# Machine-learning estimates

C₇H₁₅N₃O₅ (No. 9) by ML-r²SCAN+rVV10 -> effective mass of a hole (m*_h) 11.5 mₑ
As₄NO₂₀Sb₃ (No. 85) by ML-r2SCAN meta-GGA -> effective mass of a hole (m*_h) 12.4 mₑ
In₂S₂Se₂SnTl₂ (No. 205) by ML-r2SCAN meta-GGA -> effective mass of a hole (m*_h) 0.62 mₑ
AsMgPSr₂ (No. 36) by ML-r²SCAN+rVV10 -> effective mass of a hole (m*_h) 0.73 mₑ
C₈H₈Cl₂Ta₂O₃ (No. 9) by ML-r²SCAN+rVV10 -> effective mass of a hole (m*_h) 10.7 mₑ
CaO₆SnTe (No. 163) by ML-r²SCAN+rVV10 -> effective mass of a hole (m*_h) 6.5 mₑ
N₅Sc₄Y (No. 129) by ML-r2SCAN meta-GGA -> effective mass of a hole (m*_h) 0.57 mₑ
Sb24H20O10Se2 (P-1) by ML-r²SCAN+rVV10 -> effective mass of a hole (m*_h) 1.13 mₑ
BiCs₃F₁₂H₂Pb (No. 32) by ML-r2SCAN meta-GGA -> effective mass of a hole (m*_h) 11.9 mₑ
AgCeF₁₂Fe₂ (No. 5) by ML-r²SCAN+U -> effective mass of a hole (m*_h) 7.1 mₑ
Br₃HgIRb₂ (No. 11) by ML-r²SCAN+rVV10 -> effective mass of a hole (m*_h) 1.69 mₑ
SrCrO4 (Cmcm) by ML-r2SCAN meta-GGA -> effective mass of a hole (m*_h) 3.6 mₑ
Br₄CaRb₂ (No. 55) by ML-r²SCAN+rVV10 -> effective mass of a hole (m*_h) 3.3 mₑ
Ga₂S₅Si (No. 44) by ML-r²SCAN+rVV10 -> effective mass of a hole (m*_h) 1.23 mₑ
Dy₂Mn₃O₁₆PtSe₂ (No. 11) by ML-r²SCAN+U -> effective mass of a hole (m*_h) 8.5 mₑ
Ac(SeO3)F (P21/c) by ML-r2SCAN meta-GGA -> effective mass of a hole (m*_h) 3.9 mₑ